Source of all values: a machine-learned model estimating the named method's output, not calculations or measurements. Some random noise has been added.

The predicted segregation energy (final minus initial energy as the dopant leaves the semiconductor interior for the best interface site) for the HfIr3 (relaxed from COD 1522740)/Si(111) interface with substitutional phosphorus on the Si site (remark: an idealized interface), using ML-estimated r2SCAN, is -1.1 eV.
With the ML-estimated r2SCAN functional, the interfacial dopant segregation energy for antimony on the Si sublattice placed at the Nb-on-SiGe(100) interface (remark: an idealized interface) works out to about -1.1 eV.
Method: ML-estimated r2SCAN; property: segregation energy (minimum dopant energy over interface sites minus its energy within the semiconductor); structure: RhGe on SiGe(110) with the phosphorus-on-Si substitution at the interface (remark: an idealized interface); value: about -1.3 eV.
For a system consisting of the silicon-on-Ge substitution at the plane of contact between Er3Si5 and Ge(110) (remark: an idealized interface), the ML-estimated r2SCAN segregation energy (negative when the best interface site is more stable than a site inside the semiconductor) is -0.45 eV.
Using ML-estimated r2SCAN, we find that the solute segregation energy (energy with the dopant at its preferred interface site less that with it in the semiconductor) for the niobium interstitial at the Si(100) face beneath a layer of Ga0.7La0.3O1.5 (remark: an idealized interface; a learned potential made the glass) is about -0.2 eV.
The predicted interfacial dopant segregation energy for sulfur occupying one Si site at the buried interface of Yb-covered Si(100) (remark: an idealized interface), using ML-estimated r2SCAN, is -3.3 eV.
For antimony occupying one Ge site at the plane of contact between ZrC and Ge(110) (remark: an idealized interface), the ML-estimated r2SCAN dopant segregation energy (best interface site relative to the semiconductor interior, negative if the interface is preferred) is -1.5 eV.
The interface segregation energy that ML-estimated r2SCAN assigns to selenium substituting for Si in the interfacial region of Co (hcp)/Si(100) (remark: an idealized interface) is about -2.0 eV.
The ML-estimated r2SCAN number for the dopant segregation energy (best interface site relative to the semiconductor interior, negative if the interface is preferred) of interstitial carbon sitting between the Sc3Si5 film and the Ge(100) surface (remark: an idealized interface) is -2.79 eV.
The ML-estimated r2SCAN result for the energy of segregation (dopant at the optimal interface site minus dopant in the semiconductor) of one hydrogen atom in an interstitial position at the boundary between SiGe(100) and a film of NiGe (remark: an idealized interface) is -1.4 eV.
The ML-estimated r2SCAN data give the best-site segregation energy (interface minus semiconductor interior) for an interstitial sodium atom where La0.8Si0.2O1.6 meets Si(100) (remark: an idealized interface; a learned potential made the glass) as -1.4 eV.
The segregation energy per dopant atom that ML-estimated r2SCAN assigns to interstitial carbon at the NbB (relaxed from COD 1511254)/Si(100) interface (remark: an idealized interface) is about -2.7 eV.
Note that the ML-estimated r2SCAN interfacial segregation energy for selenium on the Ge sublattice at the buried interface of Rh2Sn-covered Ge(100) (remark: an idealized interface) is -1.9 eV.
With the ML-estimated r2SCAN functional, the segregation energy per atom (most stable interface position minus a position inside the semiconductor) for substitutional tin at the plane of contact between YGa2 and Si(100) (remark: an idealized interface) works out to -0.6 eV.
Method: ML-estimated r2SCAN; property: bulk-to-interface transfer energy (dopant energy at the best interface site minus that in the semiconductor); structure: tellurium on the Si sublattice where Ta meets Si(110) (remark: an idealized interface); value: -1.37 eV.
Property: segregation energy per dopant atom; system: bismuth at a site normally held by Si at the Nb3Au/SiGe(100) interface (remark: an idealized interface); ML-estimated r2SCAN value: -1.3 eV.
